compound & symmetry & theory & static relative permittivity \\
\hline
Ca$_2$NPZn & P1, #1 & ML-r2SCAN meta-GGA & 16.9 \\
CoIr$_2$S$_4$ & Fd$\bar{3}$m, #227 & ML-r2SCAN and r2SCAN+rVV10 & 14.8 \\
NbO$_4$RbSr & P2$_1$2$_1$2$_1$, #19 & ML-r2SCAN meta-GGA & 9.8 \\
Na$_2$Sb$_2$SeTe$_3$ & C2/m, #12 & ML-r2SCAN+rVV10 & 95 \\
GaO$_3$V & C2/c, #15 & ML-r2SCAN+U and HSE06 & 11.2 \\
Bi$_2$CuO$_6$Sn & P$\bar{1}$, #2 & ML-r2SCAN+U and HSE06 & 31.6 \\
PtF$_4$ (platinum tetrafluoride) & Iba2, #45 & ML-r2SCAN and HSE06 & 4.34 \\
AgAs$_5$S$_8$ & F$\bar{4}$3m, #216 & ML-r2SCAN meta-GGA & 26.4 \\